Task: estimate the ML-r2SCAN meta-GGA result for SrNaTe2O8 (R-3, rhombohedral).
Answer: elastic modulus c33 70 GPa

Q: What does ML-r2SCAN meta-GGA give for Bi2Au (C2/m, monoclinic)?
A: The elastic modulus c33 is 78 GPa.

Task: estimate the ML-r2SCAN meta-GGA result for La4Mg3O (R3).
Answer: elastic modulus c33 68 GPa

Task: estimate the ML-r2SCAN meta-GGA result for FrY2Ga3Si3Ag (P-1).
Answer: elastic modulus c33 107 GPa

Q: What does ML-r2SCAN meta-GGA give for Y3Pt2Sc2Si (Cm, monoclinic)?
A: The elastic modulus c33 is 125 GPa.

Q: What does ML-r2SCAN meta-GGA give for NaKSO4 (P21/c, monoclinic)?
A: The elastic modulus c33 is 64 GPa.

Task: estimate the ML-r2SCAN meta-GGA result for Cr3Nb4 (I4/mmm, tetragonal).
Answer: elastic modulus c33 286 GPa

Task: estimate the ML-r2SCAN+rVV10 result for C12H16Cl2N2Na2O7S2 (C2, monoclinic).
Answer: elastic modulus c33 27 GPa